Crystal	Symmetry	System	Theory	Remark	Result
YAl7N8	Cm	erbium substitutional on yttrium	an ML model of the study of a defect (r²SCAN, against HSE06's band edges, with one trapped carrier's self-interaction removed)	further charges may be stable	ΔHf of the defect at EF = E_VBM + Eg/2 in its most favorable growth limit 0.0 eV
MgSe2	Pa-3	iodine substitutional on selenium	ML-r²SCAN with HSE06 band edges	further charges may be stable	donor level (+1/0) above Ev 1.0 eV